Output of a DFT surrogate for real and hypothetical materials.

Task: estimate the ML-r²SCAN and r²SCAN+rVV10 result for GeTe [P6422].
Answer: ionic permittivity 10.9

Task: estimate the ML-r2SCAN result for CeVO<sub>4</sub>Cl [No. 12].
Answer: ionic permittivity 13.7

Q: What does ML-r2SCAN give for Na<sub>3</sub>Ca<sub>3</sub>AlP<sub>4</sub> [No. 186]?
A: The ionic permittivity is 7.4.

Q: What does ML-r2SCAN give for Tl2MgSiAsS3 [Cm]?
A: The ionic permittivity is 13.5.

Q: What does ML-r2SCAN give for Sr2NpMoO6 [P21/c]?
A: The ionic permittivity is 12.5.

Q: What does ML-r2SCAN give for CeBN<sub>2</sub> [No. 2]?
A: The ionic permittivity is 14.2.

Task: estimate the ML-r²SCAN+U and HSE06 result for NaCoSbWS<sub>5</sub>O<sub>2</sub> [No. 115].
Answer: ionic permittivity 2.80

Q: What does ML-r²SCAN+U and HSE06 give for NiTe6O13 [P-1]?
A: The ionic permittivity is 19.0.

Task: estimate the ML-r²SCAN and r²SCAN+rVV10 result for Ag<sub>3</sub>NbSe<sub>4</sub> [No. 217].
Answer: ionic permittivity 0.52

Task: estimate the ML-r2SCAN result for Li2SrO2 [C2/c].
Answer: ionic permittivity 8.3

Task: estimate the ML-r2SCAN result for CsNaSbClF<sub>6</sub> [No. 36].
Answer: ionic permittivity 3.14

Q: What does ML-r²SCAN and r²SCAN+rVV10 give for C2H5RbN3O3PS2 [P-1]?
A: The ionic permittivity is 2.41.

Task: estimate the ML-r²SCAN and HSE06 result for Na<sub>2</sub>Pd<sub>2</sub>Si<sub>4</sub>O<sub>11</sub> [No. 2].
Answer: ionic permittivity 2.67

Q: What does ML-r²SCAN and r²SCAN+rVV10 give for Na<sub>2</sub>MoO<sub>2</sub>S<sub>2</sub> [No. 14]?
A: The ionic permittivity is 2.85.

Q: What does ML-r²SCAN and r²SCAN+rVV10 give for RbCuMnSe2 [P21]?
A: The ionic permittivity is 3.54.

Task: estimate the ML-r2SCAN result for Be<sub>2</sub>ZnSiS<sub>2</sub>Se<sub>2</sub> [No. 2].
Answer: ionic permittivity 2.41

Task: estimate the ML-r²SCAN and HSE06 result for SnAsO4 [P21/c].
Answer: ionic permittivity 9.3

Task: estimate the ML-r2SCAN result for Ca<sub>2</sub>ScAg<sub>5</sub>S<sub>6</sub> [No. 12].
Answer: ionic permittivity 12.9

Q: What does ML-r2SCAN give for CaHg(AsO<sub>4</sub>)(OH) [No. 25]?
A: The ionic permittivity is 6.7.

Task: estimate the ML-r2SCAN result for NiFeO<sub>2</sub> [No. 166].
Answer: ionic permittivity 9.0

Q: What does ML-r2SCAN give for Ho<sub>7</sub>BiPb<sub>4</sub>O<sub>18</sub> [No. 24]?
A: The ionic permittivity is 18.3.

Task: estimate the ML-r2SCAN result for LaPO4 [P21/c].
Answer: ionic permittivity 9.0

Q: What does ML-PBEsol+U give for Cr2SiO5 [Fddd]?
A: The ionic permittivity is 4.16.

Q: What does ML-r2SCAN give for ScOCl [P4/nmm]?
A: The ionic permittivity is 10.0.

Q: What does ML-r²SCAN+U and HSE06 give for Ca<sub>2</sub>VRh<sub>4</sub>SF<sub>19</sub> [No. 5]?
A: The ionic permittivity is 3.21.

Q: What does ML-r2SCAN give for ZnPa<sub>2</sub>O<sub>6</sub> [No. 136]?
A: The ionic permittivity is 18.4.

Q: What does ML-PBEsol+U give for KFeF<sub>4</sub> [No. 140]?
A: The ionic permittivity is 5.0.

Task: estimate the ML-r²SCAN+U and HSE06 result for SrCo(SO<sub>4</sub>)<sub>2</sub> [No. 2].
Answer: ionic permittivity 6.7

Q: What does ML-r2SCAN give for K<sub>2</sub>Ga<sub>2</sub>Sb<sub>2</sub>O<sub>7</sub> [No. 147]?
A: The ionic permittivity is 5.0.

Task: estimate the ML-r²SCAN+U and HSE06 result for MnFe2NiGePt2O10 [Cmmm].
Answer: ionic permittivity 7.5

Q: What does ML-r2SCAN give for Ga<sub>2</sub>Cu<sub>6</sub>Si<sub>3</sub>Hg<sub>3</sub>Te<sub>11</sub>S<sub>6</sub> [No. 5]?
A: The ionic permittivity is 5.0.

Q: What does ML-r2SCAN give for LiGaS<sub>2</sub> [No. 33]?
A: The ionic permittivity is 2.71.